Estimated by a model fitted to DFT

CdTe, diffusing La interstitials with charge +3, zinc-blende by surrogate r2SCAN -> kinetic barrier to long-range diffusion 1.06 eV
C (Fd-3m), Co hopping via vacancies, diamond-cubic, on C's site, paired with a vacancy of C, charge 0 by surrogate r2SCAN -> migration barrier 6.79 eV
zinc-blende ZnSe, Y on Zn moving with a neighbouring V_Zn, q = -1 by ML-predicted r2SCAN -> migration barrier 1.68 eV
YF3, interstitial La atom, q = +3, orthorhombic by ML-estimated r2SCAN -> rate-limiting migration barrier 2.01 eV
ZnS (F-43m), N migration by the vacancy mechanism, zinc-blende, on S's site, paired with a vacancy of S, charge -1 by ML-estimated HSE06 -> diffusion barrier 2.83 eV
MgO (Fm-3m), P interstitial with charge +5, rock-salt by ML-HSE06 -> activation energy for migration 3.23 eV
ZrO2, substitutional As on the O sublattice diffusing with a O vacancy, q = -1, tetragonal by ML-r2SCAN -> migration barrier 2.86 eV
SnO (P4/nmm), migration of interstitial Si, tetragonal, charge 0 by ML-estimated HSE06 -> migration energy 0.91 eV
β-Ga2O3, interstitial W atom with charge +4 by surrogate r2SCAN -> migration enthalpy 1.46 eV
zinc-blende GaP, Sr_Ga + V_Ga complex in charge state -4 by ML-HSE06 -> migration barrier 2.39 eV
4H-SiC, mobile interstitial Ti in the 0 charge state by estimated r2SCAN -> rate-limiting migration barrier 2.64 eV
TiC (titanium carbide) (Fm-3m, no. 225), vacancy-mediated vanadium diffusion on the carbon sublattice, rock-salt by surrogate r2SCAN -> migration barrier 4.5 eV
LiTaO3, W in interstitial configuration with charge +4, rhombohedral by surrogate r2SCAN -> migration enthalpy 2.84 eV
α-quartz SiO2, diffusing Br interstitials in charge state -1 by estimated HSE06 -> hopping barrier for long-range diffusion 0.22 eV
NiSi2 (Fm-3m), vacancy-assisted Ag on Si sites (with V_Si), fluorite-type by surrogate r2SCAN -> migration barrier 1.78 eV
rhombohedral YOF, Pt interstitial in charge state +2 by ML-estimated r2SCAN -> activation energy for migration 1.96 eV
rhombohedral LaAlO3, +3 state of interstitially diffusing N by ML-predicted r2SCAN -> migration barrier 0.91 eV
AlAs (F-43m), Pd on interstitial sites [+1], zinc-blende by ML-r2SCAN -> migration barrier 0.33 eV
ZnTe, mobile interstitial Cu in the 0 charge state, zinc-blende by surrogate HSE06 -> migration barrier 0.28 eV
In2O3 (Ia-3), Nb hopping via vacancies, bixbyite, on In's site, paired with a vacancy of In, charge -2 by ML-estimated HSE06 -> activation energy for migration 2.86 eV
HfO2, mobile interstitial Al, q = +1, monoclinic by estimated HSE06 -> energy barrier for diffusion (excluding formation) 2.71 eV
garnet Y3Al5O12, Fe interstitial in charge state 0 by ML-HSE06 -> energy barrier for diffusion (excluding formation) 0.54 eV
hexagonal La2O3, O-site As with an adjacent O vacancy, q = +1 by ML-predicted r2SCAN -> diffusion barrier 1.25 eV
TaC (Fm-3m), vanadium migration by the vacancy mechanism, rock-salt, on C's site, paired with a vacancy of C by ML-estimated DFT (r2SCAN) -> migration barrier 3.96 eV